CaGa2GeO6 (space group C2/c) / ML-r2SCAN / ΔE_f -2.26 eV per atom